Values estimated by a neural network for known or invented materials (not simulated directly):

ML-DFT (r2SCAN) run on ScRhGa (Cmcm) finished: elastic constant (C66) = 53.2 GPa
ML-DFT (r2SCAN) run on ScTi4Te6 (Cmcm, orthorhombic) finished: elastic constant (C66) = 42.9 GPa
ML-r2SCAN+rVV10 run on La5In7CuSb4 (Amm2, orthorhombic) finished: elastic constant (C66) = 39.5 GPa
ML-DFT (r2SCAN) run on YMnInBr2 (I-4m2, tetragonal) finished: elastic constant (C66) = 18.7 GPa
ML-DFT (r2SCAN) run on VMnNiGa (I-4m2, tetragonal) finished: elastic constant (C66) = 100.8 GPa
ML-DFT (r2SCAN) run on Sr2Ru4SiSb3 (P-4m2) finished: elastic constant (C66) = 57.9 GPa
ML-DFT (r2SCAN) run on PtAgAu2 (Cm, monoclinic) finished: elastic constant (C66) = 36.7 GPa
ML-DFT (r2SCAN) run on Ba3LaY6VC2O2 (C2/m) finished: elastic constant (C66) = 26.5 GPa
ML-r2SCAN+rVV10 run on Ba6Sn3B2S12 (P1, triclinic) finished: elastic constant (C66) = 18.5 GPa
ML-DFT (r2SCAN) run on SiMg4Rh (Pmma, orthorhombic) finished: elastic constant (C66) = 42.5 GPa
ML-DFT (r2SCAN) run on As5Ni2S (Imm2, orthorhombic) finished: elastic constant (C66) = 50.4 GPa
ML-DFT (r2SCAN) run on Mn4WZn3 (I4/mmm, tetragonal) finished: elastic constant (C66) = 60.2 GPa
ML-DFT (r2SCAN) run on Cu4Au2Os (Cmmm) finished: elastic constant (C66) = 67.7 GPa
ML-DFT (r2SCAN) run on Sr3Be2Co2Si2 (I4/mmm, tetragonal) finished: elastic constant (C66) = 46.4 GPa
ML-DFT (r2SCAN) run on Rh2CoFe3 (Cmmm) finished: elastic constant (C66) = 82.8 GPa
ML-r2SCAN+rVV10 run on C2H10N2Nd2O16S4 (P-1) finished: elastic constant (C66) = 23.4 GPa
ML-DFT (r2SCAN) run on Ca2PdO4 (Pbam) finished: elastic constant (C66) = 66.1 GPa
ML-r2SCAN+U+rVV10 run on BiIF6 (P21/c, monoclinic) finished: elastic constant (C66) = 11.9 GPa
ML-DFT (r2SCAN) run on Sr2CuGa7 (P-4m2, tetragonal) finished: elastic constant (C66) = 34.0 GPa
ML-DFT (r2SCAN) run on Ta3Co4Pt2Si2 (Immm, orthorhombic) finished: elastic constant (C66) = 139.8 GPa
ML-r2SCAN+rVV10 run on C18H12GaIN6O2 (P-1) finished: elastic constant (C66) = 7.2 GPa
ML-r2SCAN+rVV10 run on SrScAlTe4 (P4/nbm, tetragonal) finished: elastic constant (C66) = 20.5 GPa
ML-DFT (r2SCAN) run on VMnIr2 (P4/mmm) finished: elastic constant (C66) = 173.3 GPa
ML-DFT (r2SCAN) run on Na3Cd2In3F16 (P21/c, monoclinic) finished: elastic constant (C66) = 24.0 GPa
ML-DFT (r2SCAN) run on CuSbTe (I4/mmm, tetragonal) finished: elastic constant (C66) = 32.9 GPa
ML-DFT (r2SCAN) run on Y10Mg8Mn5Al12Zn15 (P-4m2) finished: elastic constant (C66) = 56.3 GPa
ML-DFT (r2SCAN) run on Sc2In3Cu9F30 (P1, triclinic) finished: elastic constant (C66) = 24.8 GPa
ML-r2SCAN+rVV10 run on HfP2Rh9O3 (I-4m2) finished: elastic constant (C66) = 113.6 GPa
ML-DFT (r2SCAN) run on HfZrMoRh (P4mm, tetragonal) finished: elastic constant (C66) = 56.8 GPa
ML-DFT (r2SCAN) run on Ca2GaSnO6 (P21/c) finished: elastic constant (C66) = 62.7 GPa
ML-DFT (r2SCAN) run on LaPdMg2Si (I4mm) finished: elastic constant (C66) = 37.0 GPa
ML-DFT (r2SCAN) run on NbCu10Pt9Rh2 (Pmmn, orthorhombic) finished: elastic constant (C66) = 86.4 GPa